Surrogate-model predictions (not simulated directly).

With ML-r²SCAN with hybrid band edges, we obtain for amorphous Hf0.9Ta0.1O1.49N0.37 on 4H-SiC (remark: a learned potential made the glass; this method failed a lab check) an electron barrier from 4H-SiC into Hf₀.₉Ta₀.₁O₁.₄₉N₀.₃₇ of 0.3 eV.

With ML-hybrid DFT (HSE06), we obtain for W₃MoY₄N₁₂ [P4₂/nmc, tetragonal] a predicted VBM–CBM gap of 1.8 eV.

Calculations on Co₂BaGe₂ [P31m, trigonal] with ML-DFT-PBEsol yield an electrical resistivity at 300 K of 42 μΩ·cm.

With ML-r²SCAN+rVV10, we obtain for Pnnm PtGe2(010) on P-31c Ti3O(0001) (remark: this method failed a lab check) an ideal work of separation of 3.8 J m-2.

With ML-r²SCAN with hybrid band edges, we obtain for the a-DyO₀.₉₁N₀.₃₉/GaN heterojunction (remark: a learned potential made the glass; this method failed a lab check; 4f levels left out) an electron barrier from GaN into Dy₁O₀.₉₁N₀.₃₉ of 0.8 eV.

With ML-HSE06+SOC, we obtain for a Ge/GaAs₁₋ₓPₓ (x = 0.625) heterostructure, pseudomorphic on AlAs(001) (remark: this method failed a lab check) a hole barrier from Ge into GaAs₀.₃₇₅P₀.₆₂₅ of 0.7 eV.

Calculations on non-crystalline Al₀.₅₃Si₀.₄₁Y₀.₀₆O₁.₇₁ with ML-DFT (r2SCAN) (remark: a learned potential made the glass) yield a ΔEf of -3.1 eV atom⁻¹.

With an ML model of a learned potential, we obtain for non-crystalline silicon aluminum oxynitride (Si₀.₇₃Al₀.₂₇O₁.₄₀₃N₀.₃₀₈) a volumetric mass density of 2.5 g/cm³.

Calculations on amorphous As33Sb4Te63 with ML-r²SCAN+D3 (remark: a learned potential made the glass) yield a predicted band gap (tail states excluded) of 0.9 eV.

Calculations on monolayer MoSe2 on Nb2CS2 with ML-r²SCAN+rVV10 with HSE06 band edges (remark: this method failed a lab check) yield an n-SBH of 1.6 eV.

Calculations on a (101̄7) slab of Tb₅Te₄ [R3̄m, rhombohedral] with ML-DFT (r2SCAN) yield an E_vac − EF of 3.0 eV.

Calculations on a (101) slab of Co₂MoNbSi₂ [Pmn2₁, orthorhombic] with ML-DFT (r2SCAN) yield a specific surface energy of 2.7 J m-2.

With an ML model of the study of a defect (r²SCAN, against HSE06's band edges, with one trapped carrier's self-interaction removed), we obtain for interstitial Na in Bi12GeO20 [I23] (remark: further charges may be stable) a defect formation energy at mid-gap under the most favorable growth conditions of 1.1 eV.

Calculations on Mn5Sc(PO4)6 [P1] with ML-r²SCAN+U yield an effective mass of electrons of 3 mₑ.

With ML-DFT (r2SCAN), we obtain for CsY6Co2Ge7 [Cmmm] a free-carrier plasma frequency of 1.8 eV.

Calculations on the neutral O vacancy in Ta₈Ba₇O₂₄ [I4/mmm, tetragonal] (O-rich limit) with ML-DFT (r2SCAN) yield a ΔEf of 6.9 eV.

Calculations on the (10-1) surface of Li7CuB8Se14S2 [Cm] (from the bulk band edges) with ML-hybrid DFT (HSE06) yield an ionisation energy of 5.8 eV.

Calculations on Sn₃Cr₂Mn₃O₁₂ [P1, triclinic] with ML-r²SCAN+U yield an effective mass of electrons of 0.8 mₑ.

With ML-r²SCAN+rVV10, we obtain for Y₃SiTe₂ [C2/m, monoclinic] a bulk elastic modulus of 67 GPa.

With ML-DFT (r2SCAN), we obtain for the (110) surface of Lu3InN [Pm-3m] an E_vac − EF of 2.9 eV.

Calculations on Bi₈GaAl₇O₂₄ [P4₂/mcm, tetragonal] with ML-DFT (r2SCAN) yield a bulk elastic modulus of 152 GPa.

Calculations on CoNiAs6 [C2/m] with ML-PBEsol+SOC yield an electrical resistivity at 300 K of 69 μΩ·cm.

Calculations on a (112) slab of AuOs₂V₄Na₃ [I4/mmm, tetragonal] with ML-DFT (r2SCAN) yield an E_vac − EF of 3.1 eV.

Calculations on VBa₂Cl₆ [P2₁/c, monoclinic] with ML-rev-vdW-DF2 yield a predicted VBM–CBM gap of 1.9 eV.

With ML-r²SCAN+rVV10, we obtain for amorphous Si38As9Te45S8 (remark: a learned potential made the glass) an E-modulus of 22 GPa.

Calculations on the AuAl₂ (111)–monolayer BiOI interface with ML-r²SCAN+rVV10 yield a rigid work of separation of 0.3 J m-2.

With ML-DFT (r2SCAN), we obtain for SrSnP₂O₈ [C2/c, monoclinic] (remark: without LO-TO splitting) a highest-frequency Γ mode without LO–TO splitting of 1203 cm-1.

Calculations on a neutral Sr vacancy in BaSr3Pb2 [Pmc21] (Sr-rich) with ML-DFT (r2SCAN) yield a ΔEf of 1.8 eV.

Calculations on a (011) slab of NbY₃O [Cmcm, orthorhombic] with ML-DFT (r2SCAN) yield an E_vac − EF of 3.2 eV.

Calculations on a cubic TiN (100) contact to monoclinic Ba₂Bi₂O₅ (100) with ML-r²SCAN+rVV10 with HSE06 band edges (remark: this method failed a lab check) yield an n-SBH of 0.1 eV.

Calculations on the O vacancy in AlLuY₁₀O₁₈ [Pmn2₁, orthorhombic] with ML-DD-RSH-CAM (remark: further charges may be stable) yield a trap level Et − Ev (0/-) of 6.3 eV.

With ML-hybrid DFT (HSE06), we obtain for LaGa3Te3 [R-3] a predicted VBM–CBM gap of 1.0 eV.